## Zr in Ir at 450 K
ML-r2SCAN results
grain boundary segregation free energy: -0.8 eV

## ordered W0.5Mo0.5Se2 (Pmma, #51), Mo_i center, defect formation energy minimized over growth conditions
ML-r²SCAN+rVV10 with HSE06 band edges results
remark: further charges may be stable
formation energy for E_F in the middle of the band gap: 4.3 eV

## Pb2SiS4 (P21/c), at 300 K
ML-r²SCAN+rVV10 results
monoisotopic lattice thermal conductivity: 0.6 W m-1 K-1

## MgY/ZnO(000-1) metal-semiconductor junction
ML-r²SCAN with HSE06 band edges results
remark: this method failed a lab check
Φ_Bn: -0.1 eV

## In0.125Ga0.875As0.6875P0.3125/InP interface, pseudomorphic on AlAs0.8125Sb0.1875(001)
ML-HSE06 + SOC results
remark: this method failed a lab check
conduction band offset of InP with respect to In0.125Ga0.875As0.6875P0.3125: -0.1 eV

## In3Sr on amorphous Al2O3
ML-r2SCAN results
remark: a learned potential made the glass
unrelaxed W_sep: 1.4 J/m^2

## Ir(001)/Hf-ended SrHfO3(101)
ML-r²SCAN+rVV10 with HSE06 band edges results
Φ_Bn: 3.1 eV

## Ni(111) on OsB2(110) (ruthenium diboride structure)
ML-r²SCAN+rVV10 results
remark: this method failed a lab check
ideal work of separation (W_sep): 4.3 J/m^2

## Nb6RhAu (Pm-3, #200), (100) facet
ML-r2SCAN results
CO adsorption energy using the regularized-restored SCAN (r²SCAN) functional: -2.8 eV

## Sc6Co5Ir (Cmmm, #65), (110) facet
an ML model of the study of adsorption in HSE06 (starting from r²SCAN's structures) results
ΔE_ads(OH) at the HSE06 level: -2.1 eV

## non-crystalline Si0.68Sr0.32O0.858N0.548
ML-r²SCAN with HSE06's shift results
remark: a learned potential made the glass; this method failed a lab check
estimated optical band gap E_g from the Tauc plot: 5.0 eV

## CsLiBe2I3Br3 (P1, #1)
ML-r²SCAN+rVV10 results
shear modulus of elasticity: 6 GPa

## film of cuprite Cu2O(111) on rhombohedral Bi2Se3(0001)
ML-r²SCAN+rVV10 results
remark: this method failed a lab check
separation work: 0.7 J/m^2

## Pd3MnNi8 (R3m, #160), (11-20) facet
ML-r2SCAN results
surface energy: 2.1 J/m^2

## GeWO4 (P2_13, #198)
ML-r²SCANh results
high-frequency relative permittivity: 3.4

## SrMg2As2 (P-3m1, #164), Al_Mg center, defect formation energy minimized over growth conditions
ML-r²SCAN+rVV10 with HSE06 band edges results
remark: further charges may be stable
formation energy for E_F in the middle of the band gap: -0.1 eV

## non-crystalline Ge16As7Se77
ML-r²SCAN+rVV10 results
remark: a learned potential made the glass
density: 4.2 g/cm³

## non-crystalline 59MgO–25.4SiO2–11.6Al2O3–4Sc2O3 (mol%)
ML-HSE06 results
remark: a learned potential made the glass
estimated gap with tail states: 5.1 eV

## ordered Hg0.25Zn0.75Te (I-42m, #121)
ML-r²SCAN+rVV10 results
formation energy per atom: -0.4 eV atom⁻¹

## La(CN2)Br (P2_1/m, #11)
ML-r2SCAN results
conduction-band effective mass: 3 m0

## ZrTi3Si4 (Pm), (010) surface
ML-r2SCAN results
surface energy: 1.9 J/m^2

## BeZn3S4 (P-43m, #215), at T = 300 K
ML-r2SCAN results
monoisotopic lattice thermal conductivity: 23 W m-1 K-1

## Mg3ReN4 (Pmn2_1, #31)
ML-DD-r²SCANH with spin-orbit coupling results
estimated VBM–CBM gap: 1.4 eV

## Sc2Ta3Ni2Ge12 (P-6m2)
ML-r2SCAN results
mean linear CTE at 300 K: 11 ppm/°C

## GaTe monolayer/TiC(100)
ML-r²SCAN+rVV10 with HSE06 band edges results
remark: this method failed a lab check
Φ_Bn: 0.9 eV

## YIr/InGaAs2(001) metal-semiconductor junction
ML-r2SCAN results
γ_int: -0.3 J/m^2

## Al0.6875Ga0.3125As/Zn0.8125Cd0.1875S0.25Se0.75 on ZnSe(001)
ML-HSE06 + SOC results
remark: this method failed a lab check
valence band offset of Al0.6875Ga0.3125As with respect to Zn0.8125Cd0.1875S0.25Se0.75: 0.7 eV

## non-crystalline Sb51As9Se31S9
ML-r2SCAN results
remark: a learned potential made the glass
static dielectric constant: 32

## Y2AsS (R-3m, #166), (10-14) facet
ML-LDA results
surface energy: 0.8 J/m^2

## Nb3Sn on GaN(0001)
ML-r²SCAN with HSE06 band edges results
remark: this method failed a lab check
Φ_Bn: 0.7 eV

## Ga0.25In0.75As/Cd0.0625Zn0.9375Te interface, pseudomorphic on Zn0.9375Mg0.0625Te(110)
ML-HSE06 + SOC results
remark: this method failed a lab check
valence band offset of In0.75Ga0.25As with respect to Zn0.9375Cd0.0625Te: 0.2 eV

## Fd-3m ZnAl2S4(111) on P-3m1 SrMg2Bi2(0001)
ML-r²SCAN+rVV10 with HSE06 band edges results
valence band offset of ZnAl2S4 with respect to SrMg2Bi2: -2.6 eV